## NbV3O10 (space group Imm2)
ML-r2SCAN results
∂E_g/∂p: -16 meV/GPa

## hexagonal CaAgP (0001)/trigonal Pd3P2S8 (0001) heterointerface, coincidence cell 2
ML-r²SCAN+rVV10 with HSE06 band edges results
conduction-band offset (CaAgP minus Pd3P2S8): -0.06 eV

## orthorhombic Hf3InIr2NiZn2 (space group Amm2)
ML-r2SCAN results
visible transmittance T_vis at a film thickness of 10 nm: 22.1 %

## monoclinic As13Fe6HS11 (space group Pc)
ML-r²SCAN+rVV10 and r²SCAN results
integrated intensity of the strongest infrared absorption band: 1155 km/mol